crystal  method  remark  dielectric constant κ (static)
In<sub>19.9</sub>Sn<sub>9.4</sub>Ga<sub>5.3</sub>Hf<sub>3</sub>O<sub>62.5</sub> glass  ML-r²SCAN  a learned potential made the glass  16
SiAsTeSe glass (atomic ratio Si:As:Te:Se = 8:12:18:62)  ML-r²SCAN  a learned potential made the glass  12
Y<sub>19.3</sub>Si<sub>12.7</sub>Al<sub>9</sub>O<sub>40.6</sub>N<sub>18.3</sub> glass  ML-r²SCAN  a learned potential made the glass  14
Si<sub>32.3</sub>Hf<sub>3.2</sub>O<sub>51.6</sub>N<sub>12.9</sub> glass  ML-r²SCAN  a learned potential made the glass  5.5
La<sub>14.3</sub>Ta<sub>9.6</sub>Zr<sub>7.8</sub>Hf<sub>2.4</sub>O<sub>65.9</sub> glass  ML-r²SCAN  a learned potential made the glass  23
amorphous Si57Y30Mg13 oxynitride with 81% N  ML-r²SCAN  a learned potential made the glass  13
Si<sub>13.5</sub>Zn<sub>13.5</sub>Sn<sub>5.5</sub>W<sub>4</sub>O<sub>63.5</sub> glass  ML-r²SCAN  a learned potential made the glass  9
Y<sub>26.6</sub>Si<sub>6.9</sub>La<sub>5</sub>O<sub>61.4</sub> glass  ML-r²SCAN  a learned potential made the glass  17
HfGeSe glass (atomic ratio Hf:Ge:Se = 29:38:33)  ML-r²SCAN  a learned potential made the glass  21
La<sub>29.4</sub>Si<sub>8.8</sub>O<sub>61.8</sub> glass  ML-r²SCAN  a learned potential made the glass  21
Ge<sub>15.6</sub>Hf<sub>12.9</sub>Si<sub>9.5</sub>O<sub>34.1</sub>N<sub>27.9</sub> glass  ML-r²SCAN  a learned potential made the glass  13
amorphous Si84Ge11Fe5 oxide  ML-r²SCAN  a learned potential made the glass  4.1
In<sub>38.4</sub>La<sub>1.6</sub>O<sub>60</sub> glass  ML-r²SCAN  a learned potential made the glass  16
amorphous Sb7O63Te30  ML-r²SCAN  a learned potential made the glass  23
amorphous Sn40Te19Se41  ML-r²SCAN  a learned potential made the glass  33
Zr<sub>19.7</sub>Y<sub>7.2</sub>Mg<sub>5.7</sub>Nb<sub>3.2</sub>O<sub>64.1</sub> glass  ML-r²SCAN  a learned potential made the glass  22